At the ML-r2SCAN+rVV10 level, a-HfSn (atomic ratio Hf:Sn = 55:45) (remark: a learned potential made the glass) shows a density (d) of 10.97 g/cm^3.
According to ML-DFT (r2SCAN), a-FeHfB (atomic ratio Fe:Hf:B = 65:21:14) (remark: a learned potential made the glass) has a density (d) of 9.75 g/cm^3.
According to ML-r2SCAN+rVV10, non-crystalline Mg$_{19.6}$Ta$_{13.2}$Si$_{4.9}$O$_{62.3}$ (remark: a learned potential made the glass) has a density (d) of 5.47 g/cm^3.
According to ML-r2SCAN+rVV10, amorphous Hf56Si23Ta21 oxide (remark: a learned potential made the glass) has a density (d) of 7.31 g/cm^3.
At the ML-r2SCAN+rVV10 level, non-crystalline Zn$_{31.4}$Ga$_{10.5}$Ge$_{3.6}$O$_{54.4}$ (remark: a learned potential made the glass) shows a density (d) of 5.32 g/cm^3.
According to ML-DFT (r2SCAN), a-CuSiP (atomic ratio Cu:Si:P = 71:19:10) (remark: a learned potential made the glass) has a density (d) of 7.09 g/cm^3.
According to ML-r2SCAN+rVV10, non-crystalline Si$_{19.2}$Al$_{17}$O$_{63.8}$ (remark: a learned potential made the glass) has a density (d) of 2.55 g/cm^3.
According to ML-r2SCAN+rVV10, non-crystalline Si$_{27.6}$Ba$_{4.6}$La$_{3.2}$O$_{64.6}$ (remark: a learned potential made the glass) has a density (d) of 3.20 g/cm^3.